A fitted model's guesses for known or invented materials (not calculations)

ML-r2SCAN run on Nb in Al at 550 K finished: grain boundary segregation free energy = -0.4 eV
ML-r2SCAN run on gold containing dissolved aluminum at 650 kelvin finished: grain boundary segregation free energy = -0.3 eV
ML-r2SCAN run on molybdenum containing dissolved chlorine at 400 kelvin finished: grain boundary segregation free energy = -2.3 eV
ML-r2SCAN run on Hg in Pt at 400 K finished: grain boundary segregation free energy = -0.4 eV
ML-r2SCAN run on Ge in Cu at 450 K finished: grain boundary segregation free energy = -0.4 eV
ML-r2SCAN run on S in Ni at 700 K finished: grain boundary segregation free energy = -1.2 eV
ML-r2SCAN run on platinum containing dissolved gold at 800 kelvin finished: grain boundary segregation free energy = -0.1 eV
ML-r2SCAN run on nickel containing dissolved manganese at 450 kelvin finished: grain boundary segregation free energy = -0.2 eV
ML-r2SCAN run on rhodium containing dissolved indium at 700 kelvin finished: grain boundary segregation free energy = -0.5 eV
ML-r2SCAN run on copper containing dissolved arsenic at 900 kelvin finished: grain boundary segregation free energy = -0.6 eV
ML-r2SCAN run on Sn in Al at 550 K finished: grain boundary segregation free energy = -0.7 eV
ML-r2SCAN run on cobalt containing dissolved tellurium at 500 kelvin finished: grain boundary segregation free energy = -0.9 eV